# Approximate values from a learned model for known or invented materials (not calculations)

Crystal, Space group, Method, Stiffness coefficient c33 [GPa]
Au₃Ga₂La₅Se₄S₆, P1̄, ML-r2SCAN+rVV10, 90
FeBi₂Te₄, R3̄m, ML-r2SCAN+rVV10, 38
AuPrSi, P6₃/mmc, ML-DFT-r2SCAN, 119
Ni₂TcNb₅B₆, Cm, ML-DFT-r2SCAN, 504
Sc₂GeSe, Cmcm, ML-DFT-r2SCAN, 172
PtRuZrMg, P4mm, ML-DFT-r2SCAN, 241
ordered Sr₀.₅Ca₂.₅Zn₂, P4/mmm, ML-DFT-r2SCAN, 45
AgCu8Se6, R-3, ML-DFT-r2SCAN, 87
AuCu₂Pd₄, R3̄m, ML-DFT-r2SCAN, 270
HfMnNa₂S₄, P2/m, ML-DFT-r2SCAN, 82
Co₃ScEr₂O₉, Cc, ML-r2SCAN+U, 322
LuCsS₂, P6₃/mmc, ML-r2SCAN+rVV10, 99
GaAu₂Ba₂, P4/mbm, ML-DFT-r2SCAN, 59
InAg₃Ba₄, Pmm2, ML-DFT-r2SCAN, 31
Ba2NiPt6Si, R-3m, ML-DFT-r2SCAN, 181
Be₃ScLu₂Li₆N₇, P1, ML-DFT-r2SCAN, 240
Zn₅Au₂La, Immm, ML-DFT-r2SCAN, 121
ZnIr₅La₈, I4̄, ML-DFT-r2SCAN, 96
GaTa₂, Pm, ML-DFT-r2SCAN, 349
ScTi₃C₂, R3̄m, ML-DFT-r2SCAN, 240
VGaO₃, P2₁/m, ML-r2SCAN+U, 167
Pd₂GaCa, Amm2, ML-DFT-r2SCAN, 107
GaMnZn₂O₅, Ima2, ML-r2SCAN+U, 245
TaAgP₂Se₆, P1, ML-r2SCAN+rVV10, 34